Machine-learning estimates, not calculations

Within surrogate HSE06, Hf on Si's site next to Sb on Si's site in α-quartz SiO2 in P3221 (remark: shallow levels aren't counted) is found to have a transition level above valence band (+1/-1) of 4.53 eV.
A Zn–Sb defect pair (Zn_C–Sb_Si) in zinc-blende SiC was studied in surrogate HSE06 (remark: shallow levels aren't counted), where its transition level above valence band (0/-1) equals 1.14 eV.
Within ML-estimated HSE06, Zn on Ge's site next to interstitial Ni in diamond-cubic Ge in Fd-3m is found to have a binding energy (positive if they attract) (Zn_Ge(-2) + Ni_i(0) + h⁺ → Zn_Ge–Ni_i(-1)) of 0.69 eV.
Within surrogate HSE06, a Na–Se defect pair (Naᵢ–Se_Si) in Si is found to have a binding energy (positive if they attract) (Fermi level at the conduction band's bottom) of 0.57 eV.
Within surrogate r2SCAN, migration of the P_O–Vac_O pair in BeO in P6₃mc, no. 186 (wurtzite, singly positive) is found to have a migration barrier of 3 eV.
Within surrogate HSE06, S on O's site next to interstitial O in bixbyite In2O3 in Ia-3 (remark: shallow levels aren't counted) is found to have a transition level below conduction band (+5/+2) of 1.69 eV.
Within ML-estimated r2SCAN, diffusion of interstitial Mn in Cu₂O in Pn3̄m, no. 224 (cuprite, doubly positive) is found to have a migration barrier of 0.5 eV.
Be on Hf's site next to Y on Hf's site in HfO2 in Pca21 was studied in ML-estimated HSE06 (remark: shallow levels aren't counted), where its transition level below conduction band (0/-1) equals 5.03 eV.
Within surrogate HSE06, a Cu–Sc defect pair (Cuᵢ–Sc_Ga) in GaAs (remark: shallow levels aren't counted) is found to have a transition level above valence band (+1/-1) of 1.33 eV.
Within estimated HSE06, a vacancy–Ta defect pair (Vac_Ga–Ta_Ga) in ZnGaInO₄ in P2/m, no. 10 (modeled as an ordered alloy) is found to have a binding energy (positive if they attract) (Ta_Ga(+2) + v_Ga(0) → Ta_Ga–v_Ga(+2)) of 0.79 eV.
A N–Li defect pair (Nᵢ–Liᵢ) in zinc-blende SiGe (modeled as an ordered alloy) was studied in surrogate HSE06, where its binding energy (positive if they attract) (Li_i(+1) + N_i(0) → Li_i–N_i(+1)) equals 0.47 eV.
Within ML-HSE06, a Zn–In defect pair (Zn_Ga–In_Ga) in β-Ga₂O₃ is found to have a binding energy (positive if they attract) (In_Ga(0) + Zn_Ga(0) → In_Ga–Zn_Ga(0)) of 0.03 eV.
Migration of the In_Ge–Vac_Ge pair in GeO₂ in P4₂/mnm, no. 136 (rutile, net charge -5) was studied in ML-estimated r2SCAN, where its migration barrier equals 2.45 eV.
A F–Ag defect pair (F_O–Ag_Mg) in MgO was studied in surrogate HSE06 (remark: shallow levels aren't counted), where its transition level below conduction band (+1/0) equals 4.75 eV.
B on Si's site next to K on Si's site in Si2N2O in Cmc21 was studied in ML-HSE06 (remark: shallow levels aren't counted), where its transition level above valence band (-1/-2) equals 2.24 eV.
A Li–B defect pair (Li_Zr–B_Zr) in m-ZrO₂ was studied in ML-estimated HSE06 (remark: shallow levels aren't counted), where its transition level below conduction band (+2/+1) equals 4.57 eV.